# ML estimates for real and hypothetical materials (not calculations)

crystal & space group & case & theory & remark & result \\
\hline
Sr2V2O7 & Ima2 & - & ML-r²SCAN & - & optical permittivity ε_opt 5.1 \\
Tl2Si2O7 & Fd-3m & - & ML-r²SCAN & - & effective mass of holes 2.8 mₑ \\
C6H20CuN4O6 & P-1 & (010) facet, from the bulk band edges & ML-HSE06 & - & ionization potential (IP) 6.1 eV \\
Ti6CuB6Pt & Cmcm & (151) facet & ML-r²SCAN & - & WF 4.1 eV \\
ScIr3B & Pm-3m & - & ML-PBEsol & - & predicted bandgap energy 0.0 eV \\
Hf3MnB7 & Cmcm & - & ML-r²SCAN & - & ρ(300 K) 29 μΩ·cm \\
Cd3Te2S & P31m & S–Cd exchange defect, charge: 0 & ML-r2SCAN+rVV10 & - & site-exchange energy for two neighboring atoms 4.2 eV \\
a-HfSiO4/Al3La interface & - & - & ML-r²SCAN & a learned potential made the glass; this method failed a lab check & gate electrode EWF 3.7 eV \\
Li8Ge3 & C2/m & (001) facet & ML-r²SCAN & - & surface energy 0.6 J/m2 \\
La4YScIr4Pd2 & P4/mmm & - & ML-r²SCAN & - & shear modulus 29 GPa \\
Mg2Cd3TeS4 & Cmc21 & - & ML-r2SCAN, quasi-harmonic to first order & - & average linear CTE at 300 K (r2SCAN) 5 ×10⁻⁶ K⁻¹ \\
bilayer HfGeSe & - & - & ML-r2SCAN+rVV10 & this method failed a lab check & reversible work of separation per unit interface area 0.44 J/m2 \\
ZrSn3F10 & P3m1 & - & ML-r²SCAN & - & predicted bandgap energy 4.4 eV \\
Sn in the Cu matrix (T = 800 K) & - & - & ML-r²SCAN & - & free energy change per solute atom on segregation from the bulk to grain boundaries -0.6 eV \\
Fe2PdAl2 & C2/c & - & ML-r²SCAN & - & intraband plasma frequency 3.9 eV \\
AgMg2GaTe4 & I-42m & interstitial Se & an ML model of the study of a defect (r2SCAN+rVV10, against HSE06's band edges) & further charges may be stable & ΔE_f of the defect at midgap under optimal growth conditions for its formation 1.8 eV \\
Y3GaAg & Cmcm & - & ML-r²SCAN & - & intraband plasma frequency 2.4 eV \\
Sr3Li2C7 & Cmce & (101) facet, from the bulk band edges & ML-r²SCAN & - & ionization potential (IP) 3.1 eV \\
Al0.5625Ga0.4375As0.5Sb0.5/InP interface, strained to GaP0.25Sb0.75 (110) & - & - & ML-HSE06 + spin-orbit coupling & this method failed a lab check & ΔE_c (second layer relative to the first layer) -0.7 eV \\
a-Ge-Te-S-Sb (20 at.% Te, 18 at.% S and 7 at.% Sb, balance Ge) & - & - & ML-r²SCAN & a learned potential made the glass & ε_s 26 \\
MgSn2O3 & Pnma & interstitial H, in the growth that favours it most & ML-r2SCAN with HSE06 band edges & further charges may be stable & E_form (E_F at midgap) 1.5 eV \\
CaO (100)/RbLuO2 (10-14) junction & - & - & ML-r2SCAN+rVV10 & this method failed a lab check & work of separation (WoS) 0.6 J/m2 \\
Rh2Pd3Au & P4/mmm & - & ML-r²SCAN & - & predicted bandgap energy 0.0 eV \\
CdAl2Se2S2 & P1 & - & ML-r2SCAN+rVV10 & - & electron band mass 0.26 mₑ \\
Al & P63/mmc & dilute Ir solute & ML-r²SCAN & - & dissolution energy from the elemental solute -2.2 eV \\
GdMgCuAs2 & P3m1 & (11-20) facet, from the bulk band edges & ML-r²SCAN & - & ionization potential (IP) 3.9 eV \\
amorphous Hf96Y4 oxide & - & - & ML-r²SCAN & a learned potential made the glass & ε_s 19 \\
MgO (100)/ScTaO4 (010) junction & - & - & ML-r2SCAN+rVV10 with HSE06 band edges & - & ΔE_v (film relative to the substrate) 0.9 eV \\
PbHfSb2O8 & Cmmm & temp. 300 K & ML-r2SCAN+U & - & κ_lat without phonon-isotope scattering 8 W/m-K \\
stack of two CuPt2S4 monolayers & - & - & ML-r2SCAN+rVV10 & this method failed a lab check & reversible work of separation per unit interface area 0.46 J/m2 \\
Sc2ZnCd2Ga4Se9 & Aem2 & Cd–Ga exchange defect, charge: 0 & ML-r²SCAN & - & site-exchange energy for two neighboring atoms 0.0 eV \\
Ge15H10N2OTe & P-1 & - & ML-r2SCAN+rVV10 & - & electron band mass 0.6 mₑ \\